# A fitted model's guesses (not first-principles results)

We ran ML-r²SCAN+rVV10 on monolayer ZrS3 on Co(10-10) and found that its unrelaxed work of adhesion is 3.3 J/m^2.

We ran ML-r²SCAN+rVV10 on Nb<sub>4</sub>P<sub>3</sub>N (No. 187) and found that its formation energy from the elements is -1.1 eV/atom.

When Y<sub>2</sub>Cu<sub>3</sub>Zn<sub>5</sub> (No. 115) is calculated with ML-r²SCAN, the shear modulus μ is 23 GPa.

When C6H8ClNO (P21/c) is calculated with ML-r²SCAN+rVV10, the effective hole mass is 7 m_0.

We ran ML-r²SCAN on Al<sub>48</sub>B<sub>10</sub>Ni<sub>42</sub> metallic glass (remark: a learned potential made the glass) and found that its density ρ is 5.3 g/cm³.

We ran ML-r²SCAN+rVV10 on a-La<sub>0.54</sub>Hf<sub>0.32</sub>Zr<sub>0.14</sub>O<sub>1.73</sub> (remark: a learned potential made the glass) and found that its density ρ is 7.1 g/cm³.

We ran ML-r²SCAN on Fe<sub>5</sub>TiN<sub>6</sub> (No. 5) and found that its K<sub>0</sub> is 174 GPa.

When Pd<sub>6</sub>B<sub>2</sub>As (No. 189) is calculated with ML-r²SCAN, the K<sub>0</sub> is 186 GPa.

We ran ML-r²SCAN+rVV10 on Cs6La2GeAs6 (P21/c) and found that its effective hole mass is 2.4 m_0.

We ran ML-r²SCAN on RuGa (No. 221) and found that its bulk resistivity at room temperature is 9 μΩ cm.

When the (11-20) surface of LaPt<sub>3</sub>B<sub>2</sub> (No. 155) is calculated with ML-r²SCAN, the WF is 3.8 eV.

When Au in the Pt matrix (T = 900 K) is calculated with ML-r²SCAN, the GB segregation free energy is -0.1 eV.